| formula | symmetry | system | theory | remark | result |
|---|---|---|---|---|---|
| Fd-3m ZrW2(110) on F-43m CdTe(110), fit 2 | - | - | ML-r2SCAN+rVV10 | this method failed a lab check | work of separation 2.24 J/m² |
| TiO2 (110) (P4_2/mnm) covered by SrHg (111), fit 4 | - | - | ML-r2SCAN+rVV10 | this method failed a lab check | work of separation 1.68 J/m² |
| CuNiW2O8 | Cmmm | - | ML-r2SCAN and r2SCAN+rVV10 | - | static permittivity 23.7 |
| amorphous Si50Y30Sr20 oxynitride with 22% N | - | - | ML-r2SCAN+rVV10 | a learned potential made the glass | Young's modulus 93 GPa |
| BaWF5 | C2/c | - | ML-r2SCAN+U | - | shear modulus 14.4 GPa |
| YVRu2(3 1 1) | Fm-3m | - | ML-r²SCAN | - | work function 3.15 eV |
| CdCl2 (0001) covered by GaP (110) | - | - | ML-r2SCAN+rVV10 | this method failed a lab check | work of separation 0.20 J/m² |
| CsNbV2O8 | P2_1/m | - | ML-r2SCAN+U | - | hole mass 8.7 m_e |
| Li2Cr3TaS8 | P-1 | - | ML-r²SCAN | - | energy of formation -1.20 eV per atom |
| Sr2HoSbO6 | P21/c | (011) surface, from the bulk band edges | ML-HSE | 4f levels left out | ionization potential 5.31 eV |
| KNaCu6S4 | R-3m | - | ML-r2SCAN and r2SCAN+rVV10 | - | static permittivity 8.6 |
| Ca16BeZn7P16 | R3m | (01-18) surface, from the bulk band edges | ML-HSE | - | ionization potential 3.71 eV |
| amorphous Si98Mg2 oxynitride with 51% N | - | - | ML-r2SCAN with HSE06's shift | a learned potential made the glass; this method failed a lab check | predicted Tauc gap 5.10 eV |
| Mg2TaN3 | P-43m | - | ML-r²SCAN | - | predicted band gap 3.25 eV |
| InLaN2 | Pna2_1 | neutral nitrogen vacancy defect (v(N)), N-rich | ML-r²SCAN | - | defect formation energy 1.62 eV |
| V in Pt at 800 K | - | - | ML-r²SCAN | - | free energy of segregation to grain boundaries 0.01 eV |